Task: estimate the ML-r2SCAN+rVV10 result for amorphous Ga79Hf21 oxide (remark: a learned potential made the glass).
Answer: Young's modulus 121 GPa

Q: What does ML-r2SCAN+rVV10 give for glassy Y₀.₅₆Zr₀.₄₄O₀.₈₈N₀.₅₆ (remark: a learned potential made the glass)?
A: The Young's modulus is 121 GPa.

Q: What does ML-r2SCAN+rVV10 give for glassy Hf₈₅N₁₅ (at.%, density 2.528 g/cm³) (remark: a learned potential made the glass)?
A: The Young's modulus is 127 GPa.

Q: What does ML-DFT (r2SCAN) give for melt-quenched amorphous Ni₆₆Hf₇B₂₇ (at.%) (remark: a learned potential made the glass; the modulus is about 15% above a fully relaxed glass's)?
A: The Young's modulus is 152 GPa.

Q: What does ML-r2SCAN+rVV10 give for glassy Ag₃₂Si₂₂Se₄₆ (at.%) (remark: a learned potential made the glass)?
A: The Young's modulus is 33.6 GPa.

Q: What does ML-r2SCAN+rVV10 give for glassy SrO–WO₃ (82 mol% SrO, 18 mol% WO₃) (remark: a learned potential made the glass)?
A: The Young's modulus is 50.6 GPa.

Q: What does ML-r2SCAN+rVV10 give for amorphous Al51Y49 oxide (remark: a learned potential made the glass)?
A: The Young's modulus is 121 GPa.

Q: What does ML-r2SCAN+rVV10 give for glassy Al₂O₃–SiO₂ (69.5 mol% Al₂O₃, 30.5 mol% SiO₂) (remark: a learned potential made the glass)?
A: The Young's modulus is 141 GPa.

Q: What does ML-r2SCAN+rVV10 give for glassy ZrO₂–WO₃ (77 mol% ZrO₂, 23 mol% WO₃) (remark: a learned potential made the glass)?
A: The Young's modulus is 105 GPa.

Q: What does ML-r2SCAN+rVV10 give for glassy GeO₂–ZrO₂–TiO₂ (58 mol% GeO₂, 21 mol% ZrO₂, 21 mol% TiO₂) (remark: a learned potential made the glass)?
A: The Young's modulus is 74 GPa.

Task: estimate the ML-r2SCAN+rVV10 result for glassy SnO₂–SiO₂–In₂O₃–Al₂O₃ (44 mol% SnO₂, 36.9 mol% SiO₂, 14.9 mol% In₂O₃, 4.2 mol% Al₂O₃) (remark: a learned potential made the glass).
Answer: Young's modulus 99 GPa

Task: estimate the ML-r2SCAN+rVV10 result for glassy Hf₀.₅Al₀.₂₅La₀.₂₅O₁.₃₂N₀.₂₉ (remark: a learned potential made the glass).
Answer: Young's modulus 123 GPa

Q: What does ML-r2SCAN+rVV10 give for glassy La₂O₃–Bi₂O₃–Al₂O₃ (65 mol% La₂O₃, 26 mol% Bi₂O₃, 9 mol% Al₂O₃) (remark: a learned potential made the glass)?
A: The Young's modulus is 65 GPa.

Q: What does ML-DFT (r2SCAN) give for melt-quenched amorphous Fe₅₈Ta₁₃Si₁₃P₁₆ (at.%) (remark: a learned potential made the glass; the modulus is about 15% above a fully relaxed glass's)?
A: The Young's modulus is 160 GPa.

Q: What does ML-r2SCAN+rVV10 give for glassy Sn₄₁Se₅₉ (at.%) (remark: a learned potential made the glass)?
A: The Young's modulus is 24.2 GPa.

Task: estimate the ML-r2SCAN+rVV10 result for glassy BaO–Ta₂O₅ (70.1 mol% BaO, 29.9 mol% Ta₂O₅) (remark: a learned potential made the glass).
Answer: Young's modulus 50.3 GPa